Neither calculated nor measured, every value below is a machine-learned model's estimate of what the named method would find. Some random noise has been added.

The work of separation after relaxation that surrogate r2SCAN assigns to a layer of Ir(001) on a substrate of ZrSiO4(100) (zircon structure) with an amount of O equivalent to 0.69 ML sandwiched between them (remark: not checked against measurements) is 0.3 J/m2.
At the surrogate r2SCAN+rVV10 level, the relaxed work of separation (impurity left on the energetically preferred surface) for the Sr(001)/Ti-ended TiB2(0001) (aluminium diboride structure) boundary decorated with an amount of Cl equivalent to 2.00 ML (remark: this method has passed no lab check, and failed one on pairs that react) is about 0.88 J/m2.
The surrogate r2SCAN number for the relaxed adhesion energy (work per area to split the interface, minimized over which surface keeps the impurity) of the Al(111)/β-silicon nitride-type Si3N4(10-10) boundary decorated with P at 0.14 monolayer coverage (remark: not checked against measurements) is 2.0 J/m2.
In the case of NiAl(110) on C40-type VSi2(11-21) with N at 11.4 atoms per nm² trapped beneath the film (remark: this method has passed no lab check, and failed one on pairs that react), the relaxed interfacial work of separation from surrogate r2SCAN+rVV10 is about 1.1 J/m2.
The entry for polar orthorhombic hafnia-type ZrO2(210) coated with TiAl(101), with an amount of Cl equivalent to 1/4 ML at the boundary (remark: not checked against measurements) records the surrogate r2SCAN film-substrate work of separation (including relaxation, with the impurity remaining on the surface where it is more stable) as 0.4 J/m².
The relaxed film-substrate work of separation obtained with surrogate r2SCAN for Zr-ended aluminium diboride-type ZrB2(0001) coated with Ba(110), with 9.6 atoms/nm² of N at the boundary (remark: not checked against measurements) is 2.1 J/m².
What does surrogate r2SCAN+rVV10 give for the interfacial work of separation (both surfaces relaxed, impurity retained by the one that binds it more strongly) of an overlayer of NiAl(110) on Al-ended Ti2AlC(0001) (211 MAX structure) with 3.4e14 C atoms per square centimetre at the buried interface (remark: this method has passed no lab check, and failed one on pairs that react)? 2.7 J/m².
In this work, the relaxed interfacial work of separation for V(110) bonded to lithium niobate-type LiTaO3(10-10) with 10.7 atoms of P per square nanometre in between (remark: this method failed a lab check: a work of adhesion's change between two substrates) at the surrogate r2SCAN+rVV10 level is 0.34 J/m2.
The surrogate r2SCAN prediction for the relaxed interfacial work of separation of Ti(0001) bonded to VSi-ended V3Si(001) (A15 structure) with 7.3 atoms/nm² of S in between (remark: not checked against measurements) is 1.81 J/m².
We consider TiN(001) on FeSi-type CoSi(001) with 0.50 ML of H trapped beneath the film (remark: not checked against measurements), for which the surrogate r2SCAN relaxed separation work (lower of the values for leaving the impurity on the film or on the substrate) is 0.2 J/m2.
Our surrogate r2SCAN estimate of the impurity-modified work of separation for the Tl(0001)/Ga2O3(100) (β-gallia structure) boundary decorated with an amount of S equivalent to 1.36 ML (remark: not checked against measurements) is about 0.1 J/m².
